# Learned estimates of DFT results for possibly hypothetical materials (not calculations)

Compound & Functional & Remark & Predicted Tauc gap energy E$_{T}$ [eV] \\
\hline
amorphous lanthanum titanium bismuth tantalum oxide (Ti/(La+Ti+Bi+Ta) = 0.36, Bi/(La+Ti+Bi+Ta) = 0.11, Ta/(La+Ti+Bi+Ta) = 0.06) & ML-r2SCAN with HSE06's shift & a learned potential made the glass; this method failed a lab check & 4.21 \\
amorphous Hf92Mg8 oxynitride with 15% N & ML-r2SCAN with HSE06's shift & a learned potential made the glass; this method failed a lab check & 4.16 \\
amorphous boron strontium potassium phosphorus oxide (Sr/(B+Sr+K+P) = 0.27, P/(B+Sr+K+P) = 0.05, K/(B+Sr+K+P) = 0.04) & ML-r2SCAN with HSE06's shift & a learned potential made the glass; this method failed a lab check & 6.73 \\
amorphous hafnium zirconium yttrium oxide (Zr/(Hf+Zr+Y) = 0.36, Y/(Hf+Zr+Y) = 0.18) & ML-r2SCAN with HSE06's shift & a learned potential made the glass; this method failed a lab check & 5.27 \\